Compound; Space group; System; Method; Remark; Result
BiPb on amorphous Al2O3; -; -; ML-r2SCAN; "a learned potential made the glass; this method failed a lab check"; effective work function 4.2 eV
RuFe2N3(103) surface; Immm, no. 71; -; ML-r2SCAN; -; work function 4.6 eV
Y (0001)/V-terminated V2AlC (0001) stack; -; -; ML-r²SCAN+rVV10; this method failed a lab check; work of separation 3.3 J/m²
Ta2O5 (tantalum pentoxide); Fdd2, no. 43; (110) slab, from the bulk band edges; ML-r2SCAN; -; ionization potential 7.2 eV
Ag2RhBa3; Pnma, no. 62; neutral vacant Rh site (Va_Rh), at the Rh-rich extreme; ML-r2SCAN; -; formation energy 0.3 eV
ZnTe; P63mc; F on Te's site, in the growth that favours it most; ML-r²SCAN+rVV10 with HSE06 band edges; further charges may be stable; formation energy with Fermi level in mid gap 2.0 eV
CeRb2I4Br2; P1, no. 1; -; ML-r²SCAN+rVV10; -; formation energy -1.6 eV per atom
Pm-3m KZnF3(100) on Aem2 Ta3S2(010); -; -; ML-r²SCAN+rVV10; this method failed a lab check; work of separation 0.5 J/m²
In2As4Pb3Se6S8; Cmc21; -; ML-r2SCAN; -; electronic permittivity by r2SCAN 9
Ni2Si on AlGaN2(0001); -; -; ML-r2SCAN; -; interface energy 2.0 J/m²
Ca2ScMoO6; P21/c; -; ML-r²SCAN+U and HSE06; -; electronic permittivity 4.8
PtPdCa; Imma, no. 74; -; ML-r2SCAN; -; resistivity at 300 K 23 μΩ cm
GaAgGeSiAs4(102) surface; I-4, no. 82; -; ML-r²SCAN+rVV10; -; surface energy 0.8 J/m²
Ir12RuMn3(111) surface; P4/mmm, no. 123; -; ML-r2SCAN; -; surface energy 2.7 J/m²
film of YZn on Si (111), with Zr segregation; -; -; ML-r²SCAN with HSE06 band edges; this method failed a lab check; electron barrier 0.3 eV
H8C9S2F24; C2, no. 5; -; ML-r²SCAN+rVV10; -; formation energy -1.3 eV per atom
Si2GeTe4Rh; P-1; Ge and Te on each other's sites, charge: 0; ML-r2SCAN; -; energy to exchange two nearby atoms 1.4 eV
PtIrSbTeSeS(101) surface; P2_1, no. 4; -; ML-r²SCAN+rVV10; -; surface energy 0.9 J/m²
V2NbAu2; I4/mmm; (001) surface; ML-r2SCAN; -; work function 4.6 eV
monoclinic BiS2 (10-1)/orthorhombic RuP2 (101) heterostructure, coincidence cell 2; -; -; ML-r²SCAN+rVV10 with HSE06 band edges; -; valence offset (film less substrate) -0.4 eV
Ga–Te–Se–S glass (20 at.% Ga, 25 at.% Te, 29 at.% Se and 26 at.% S); -; -; ML-r²SCAN+rVV10; a learned potential made the glass; density 4.5 g/cm³
Al-Si-Ti-O-N glass (cation ratio Al:Si:Ti = 63:30:7, N/(N+O) = 0.34); -; -; ML-r²SCAN+rVV10; a learned potential made the glass; density 3.1 g/cm³
CuPt on an Al2O3 substrate, with 7 interfacial O atoms per nm²; -; -; ML-r2SCAN; "a learned potential made the glass; this method failed a lab check"; effective work function 6.4 eV
Pb2SiO3Cl2; P4/mbm, no. 127; -; ML-HSE06; -; electronic permittivity 4.0
Ba4CsGe5; Cmcm, no. 63; -; ML-r²SCAN+rVV10; -; formation energy -0.6 eV per atom
Fm-3m CaS(100) on P41212 TeO2(101); -; -; ML-r²SCAN+rVV10 with HSE06 band edges; -; valence offset (film less substrate) 1.5 eV
rhombohedral BaTiF6 (10-10) contacted by hexagonal CuS (0001); -; -; ML-r²SCAN+rVV10 with HSE06 band edges; this method failed a lab check; electron barrier 0.5 eV
CsVO3 (cesium metavanadate); Pbcm, no. 57; (110) slab, from the bulk band edges; ML-r2SCAN; -; ionization potential 6.8 eV
Nb (niobium); Im-3m, no. 229; single scandium impurity atom; ML-r2SCAN; -; heat of solution from its element 0.6 eV
Ru2SrGe2; I4/mmm, no. 139; neutral vacant Ge site (Va_Ge), at the Ge-rich extreme; ML-r2SCAN; -; formation energy 4.2 eV
amorphous La41Si35Al24 oxynitride with 22% N; -; -; ML-r2SCAN; a learned potential made the glass; formation energy -2.9 eV/atom
hexagonal Pr (0001)/orthorhombic SrCO3 (100); -; -; ML-r²SCAN+rVV10; this method failed a lab check; work of separation 0.9 J/m²